{"compound": "Ga6 H9 Li2 Rh1", "space_group": "P-31m, No. 162", "method": "ML-DFT-r2SCAN", "ρ(300 K) [μΩ·cm]": 34}
{"compound": "Lu3Ti10Sn3W2", "space_group": "I41/amd", "method": "ML-DFT-r2SCAN", "ρ(300 K) [μΩ·cm]": 178}
{"compound": "C3 Cd4 W5", "space_group": "Pmm2, No. 25", "method": "ML-DFT-PBEsol", "ρ(300 K) [μΩ·cm]": 16}
{"compound": "TiPt2", "space_group": "Fddd", "method": "ML-DFT-r2SCAN", "ρ(300 K) [μΩ·cm]": 30}
{"compound": "Ti3AlC2", "space_group": "P63/mmc", "method": "ML-DFT-r2SCAN", "ρ(300 K) [μΩ·cm]": 16}
{"compound": "YSi2", "space_group": "I41/amd", "method": "ML-DFT-r2SCAN", "ρ(300 K) [μΩ·cm]": 25}
{"compound": "C1 N3 Sc8", "space_group": "R-3m, No. 166", "method": "ML-DFT-r2SCAN", "ρ(300 K) [μΩ·cm]": 28}
{"compound": "Al3 La2 Ni1 Sn2", "space_group": "P-4, No. 81", "method": "ML-DFT-r2SCAN", "ρ(300 K) [μΩ·cm]": 50}
{"compound": "Cu4 Zn1", "space_group": "Imma, No. 74", "method": "ML-DFT-r2SCAN", "ρ(300 K) [μΩ·cm]": 3.3}
{"compound": "Mg1 Pt3", "space_group": "Im-3m, No. 229", "method": "ML-PBEsol + SOC", "ρ(300 K) [μΩ·cm]": 15}
{"compound": "Ca2Bi5O9", "space_group": "P4/mmm", "method": "ML-DFT-r2SCAN", "ρ(300 K) [μΩ·cm]": 52}
{"compound": "Pt3 Y1", "space_group": "Pm-3m, No. 221", "method": "ML-DFT-r2SCAN", "ρ(300 K) [μΩ·cm]": 13}